Estimates, from a fitted model

Table. ML-estimated ionisation potential [eV].
Cu1.7Li0.3SnS3 = 5.46
CrCuTe₂ (R3m) = 5.13
BaAgSeF = 4.82
K₂SeF₆ = 8.06
CsGaSiSe₄ = 5.63
Na2GeP2 = 4.11
CH₆NGeI₃ = 5.48
Li0.8Na0.2I = 6.73
GeH₅CI₃N₂ = 5.56
BeSnSb₂ = 4.75
BaHN (P6/m) = 2.74
Na₆Hf₂O₇ = 5.10
Si₀.₉C₀.₁ = 5.19
fluorine = 11.58
Hg4CdC6N6Br4O6 = 7.41
Yb₂WO₆ = 6.72
TeS₃ = 5.94
copper(II) iodide (C2/m) = 5.81
AsIn₃S₂Se₅Zr₂ = 5.85
Ba2HfSnS5 = 5.23
ordered Sr₀.₅Ca₀.₅GaSiN₃ = 4.90
Nb₂SnH₅CI₃ = 5.17
RbBaP = 2.17
Ba3B2P4 (C2/c) = 3.94